# Estimates from a network trained on simulations for materials that may not exist (not simulated directly)

When the ZnxCd1−xSe (x = 0.3125)/In0.6875Al0.3125As0.625P0.375 heterojunction, coherently strained to (001)-oriented InP is calculated with ML-HSE06 + SOC (remark: this method failed a lab check), the band offset VBM(Zn0.3125Cd0.6875Se) − VBM(In0.6875Al0.3125As0.625P0.375) is -0.51 eV.
We ran ML-HSE06 + SOC on the AlxGa1−xP (x = 0.125)/In0.6875Al0.25Ga0.0625As heterojunction, coherently strained to (001)-oriented GaP (remark: this method failed a lab check) and found that its band offset VBM(Al0.125Ga0.875P) − VBM(In0.6875Al0.25Ga0.0625As) is -0.86 eV.
When the InxGa1−xAs (x = 0.875)/InP heterojunction, coherently strained to (001)-oriented In0.81Al0.19As is calculated with ML-HSE06 + SOC (remark: this method failed a lab check), the band offset VBM(In0.875Ga0.125As) − VBM(InP) is 0.35 eV.
When the Si1−xGex (x = 0.96875)/ZnSe heterojunction, coherently strained to (001)-oriented InP is calculated with ML-HSE06 + SOC (remark: this method failed a lab check), the band offset VBM(Si0.03125Ge0.96875) − VBM(ZnSe) is 1.40 eV.